# Properties predicted by machine learning for materials that may not exist

Task: estimate the ML-DFT (r2SCAN) result for MgGeF6 (R-3) (remark: without LO-TO splitting).
Answer: ω_max(Γ) 652 cm⁻¹

Q: What does ML-DFT (r2SCAN) give for a (011)-oriented Ra2Cd(HPO4)2(H2PO4)2 surface (#14) (from the bulk band edges)?
A: The E_vac − E_VBM is 6.88 eV.

Task: estimate the ML-r2SCAN+rVV10 with HSE06 band edges result for the CoGa3(001)/CaO(100) interface (remark: this method failed a lab check).
Answer: electron Schottky barrier 2.01 eV

Task: estimate the ML model of the study of adsorption in HSE06+D4 (starting from r2SCAN's structures) result for a (100)-oriented Ca2LaY3Al2O11 surface (#4).
Answer: H adsorption energy (HSE06+D4) 0.39 eV

Q: What does ML-DFT (r2SCAN) give for the La-Co compound LaCo3 (#166)?
A: The predicted VBM–CBM gap is 0.00 eV.

Q: What does ML-r2SCAN+rVV10 give for Rb2Se (rubidium selenide) (#62)?
A: The bulk modulus B is 15.8 GPa.

Task: estimate the ML-DFT (r2SCAN) result for NiWTiP metallic glass (atomic ratio Ni:W:Ti:P = 36:34:16:14) (remark: a learned potential made the glass).
Answer: density 11.75 g/cm3

Task: estimate the ML-r2SCAN with HSE06 band edges result for the Si(111)–Mo3P interface, with segregated In (remark: this method failed a lab check).
Answer: electron Schottky barrier 0.53 eV

Task: estimate the ML-DFT (r2SCAN) result for Hf2VC3 (hafnium vanadium carbide) (#71).
Answer: elastic shear modulus 196 GPa

Q: What does ML-DFT (r2SCAN) give for an amorphous SiO2/HfO2 stack with an oxide layer whose cations are 75% ytterbium and 25% magnesium (remark: a learned potential made the glass; this method failed a lab check; the HfO2 is largely crystalline)?
A: The Vth change is -0.289 V.

Task: estimate the ML-r2SCAN+rVV10 result for RhSi(001) (FeSi structure) covered by Sr(111) (remark: this method failed a lab check).
Answer: work of separation 2.23 J/m^2

Task: estimate the ML-r2SCAN+D3 result for amorphous Si9Ge11Ga6Se74 (remark: a learned potential made the glass).
Answer: predicted E_g excluding tail states 1.72 eV

Task: estimate the ML-r2SCAN+U result for Ba3Rh2O6 (barium rhodium oxide) (#12).
Answer: predicted VBM–CBM gap 0.55 eV

Task: estimate the ML-DFT (r2SCAN) result for the La-Zn-Cu compound La6ZnCu3 (#11).
Answer: plasma energy ħω_p 1.78 eV

Q: What does ML-DFT (r2SCAN) give for a Zn3V gate on SiO2 (remark: a learned potential made the glass; this method failed a lab check)?
A: The WF_eff is 4.02 eV.

Q: What does ML-r2SCAN+rVV10 give for I41/amd TiO2(101) on Imma Zn2SnO4(100) [spinel (110)] (remark: this method failed a lab check)?
A: The work of separation is 1.39 J/m^2.

Q: What does ML-DFT (r2SCAN) give for the (120) surface plane of ErScNb2O8 (erbium scandium niobium oxide) (#1) (remark: 4f levels left out)?
A: The E_vac − E_VBM is 7.22 eV.

Q: What does ML-DFT (r2SCAN) give for a (001)-oriented SrCO3 surface (#62) (from the bulk band edges)?
A: The E_vac − E_VBM is 5.06 eV.

Q: What does ML-DFT (r2SCAN) give for Y2Mg4O9 (yttrium magnesium oxide) (#165) (temperature: 300 K)?
A: The k_L (no isotope scattering) is 6.1 W/m·K.

Task: estimate the ML-r2SCAN+U result for BaMn3Ti18O38 (R-3).
Answer: predicted VBM–CBM gap 0.25 eV

Q: What does ML-hybrid DFT (HSE06) give for a (11-20)-oriented FrGd2SbO2F8 surface (#156) (from the bulk band edges)?
A: The E_vac − E_VBM is 8.60 eV.

Task: estimate the ML-r2SCAN+rVV10 result for amorphous Ta37Hf27Zr25Mo11 oxide (remark: a learned potential made the glass).
Answer: formation energy -3.26 eV/atom

Q: What does ML-r2SCAN+rVV10 with HSE06 band edges give for SrF2(110) deposited on HfS2(0001)?
A: The valence band offset of SrF2 with respect to HfS2 is -1.84 eV.

Task: estimate the ML-DFT (r2SCAN) result for Ca2SiF8 (#12).
Answer: ΔE_f -3.81 eV/atom